## CaMgGeO4 (P-6m2), at 300 K
ML-r2SCAN results
wavenumber below which vibrational modes carry 90% of the heat current: 218 1/cm